Output of a DFT surrogate:

crystal	symmetry	functional	remark	predicted band gap [eV]
BaB₂O₄ (BBO)	P2₁/c, monoclinic	ML-r2SCAN meta-GGA	-	6.55
Mn2Zn2Ga2PN	R3m	ML-r2SCAN meta-GGA	-	0.00
Er₆PSe₂Te₃	C2/m, monoclinic	ML-r2SCAN meta-GGA	4f levels left out	0.00
Si2Bi5	P-3m1	ML-r2SCAN+rVV10	-	0.00